Estimates for ideal, clean interfaces

With estimated r2SCAN+rVV10, we obtain for cubic SrTl(100) on hexagonal YSF(0001) (remark: this method failed a lab check: work of separation) a work of separation of 1.21 J/m².

Calculations on cubic NbC(100) on orthorhombic Sr3SiO(010) with estimated r2SCAN+rVV10 (remark: this method failed a lab check: work of separation) yield a work of separation of 1.15 J/m².

Calculations on rhombohedral Sb(0001) on cubic NiSi2(110) with estimated r2SCAN+rVV10 yield a work of separation of 0.7 J/m².

With estimated r2SCAN+rVV10, we obtain for I4/mcm Ta2Ni(110) on I4/mmm Ba2SnO4(001) (remark: this method failed a lab check: work of separation) a work of separation of 2.04 J/m².

Calculations on Al(001)/HfO2(001) (tetragonal zirconia structure) with estimated r2SCAN+rVV10 (remark: this method failed a lab check: a work of adhesion's change between two substrates) yield a work of separation of 1.13 J/m².

Calculations on Immm K2PtS2(011) on I-42d AgGaS2(101) with estimated r2SCAN+rVV10 yield a work of separation of 0.64 J/m².

Calculations on cubic LaTe(100) on cubic Rb2TeCl6(100) with estimated r2SCAN+rVV10 (remark: this method failed a lab check: work of separation) yield a work of separation of 0.37 J/m².

With estimated r2SCAN+rVV10, we obtain for cubic Bi2Ir2O7(110) on cubic HfO2(110) (remark: this method failed a lab check: work of separation) a work of separation of 3.38 J/m².

Calculations on cubic Ta(110) on cubic Tl2PtCl6(110) with estimated r2SCAN+rVV10 (remark: this method failed a lab check: work of separation) yield a work of separation of 2.23 J/m².

Calculations on Fd-3m LaMg2(111) on R-3m MgAl2Se4(0001) with estimated r2SCAN+rVV10 (remark: this method failed a lab check: work of separation) yield a work of separation of 0.46 J/m².

Calculations on Pm-3m ScAl3(100) on P-6m2 MoC(10-10) with estimated r2SCAN+rVV10 yield a work of separation of 4.36 J/m².

Calculations on rhombohedral As(0001) on tetragonal RuO2(100) with estimated r2SCAN+rVV10 yield a work of separation of 0.7 J/m².

Calculations on CoAl(110)/LaGaO3(100) (orthorhombic perovskite type) with estimated r2SCAN+rVV10 (remark: this method failed a lab check: a work of adhesion's change between two substrates) yield a work of separation of 1.67 J/m².

Calculations on tetragonal InBi(001) on cubic ThGe(100) with estimated r2SCAN+rVV10 yield a work of separation of 0.85 J/m².

Calculations on tetragonal Ni3P(110) on cubic LaSb(100) with estimated r2SCAN+rVV10 yield a work of separation of 1.71 J/m².

Calculations on hexagonal Zr2InN(0001) on orthorhombic CaSnO3(100) with estimated r2SCAN+rVV10 (remark: this method failed a lab check: work of separation) yield a work of separation of 4.29 J/m².